Machine-learning estimates, not calculations

Q: What does surrogate r2SCAN+rVV10 give for CaF2(111) with a Bi2Te3(0001) overlayer?
A: The separation work is 0.2 J m-2.

Q: What does surrogate r2SCAN+rVV10 give for Ba(110) bonded to Zr-ended Zr2SnC(0001) (remark: this method has passed no lab check, and failed one on pairs that react)?
A: The ideal work of separation (W_sep) is 1.59 J m-2.

Task: estimate the surrogate r2SCAN+rVV10 result for Cu(111) with an YIr2(100) overlayer.
Answer: separation work 3.21 J m-2

Q: What does surrogate r2SCAN+rVV10 give for KErTe2(10-14) with a MoC(10-10) overlayer (remark: this method failed a lab check: work of separation)?
A: The separation work is 0.96 J m-2.

Task: estimate the surrogate r2SCAN+rVV10 result for I41md NbAs(001) on P-6m2 MoP(10-10).
Answer: separation work 3.74 J m-2

Q: What does surrogate r2SCAN+rVV10 give for R-3m HgIn(01-12) on Pm-3m TiRe(100)?
A: The separation work is 2.9 J m-2.

Task: estimate the surrogate r2SCAN+rVV10 result for Pm-3m SrHg(110) on P213 PdGa(110).
Answer: separation work 2.13 J m-2

Task: estimate the surrogate r2SCAN+rVV10 result for In(110) with a V2C(111) overlayer.
Answer: separation work 2.67 J m-2

Q: What does surrogate r2SCAN+rVV10 give for BiOI(001) with a Pt3Si(11-1) overlayer (remark: this method failed a lab check: work of separation)?
A: The separation work is 0.58 J m-2.

Task: estimate the surrogate r2SCAN+rVV10 result for P4/mmm Ba2Nb5O9(001) on I4/mcm Hf2Si(001).
Answer: separation work 2.89 J m-2

Task: estimate the surrogate r2SCAN+rVV10 result for LiO(11-20) with a SrHg(110) overlayer (remark: this method failed a lab check: work of separation).
Answer: separation work 1.71 J m-2

Q: What does surrogate r2SCAN+rVV10 give for ScPd3(111) with an Y2C(0001) overlayer?
A: The separation work is 3.08 J m-2.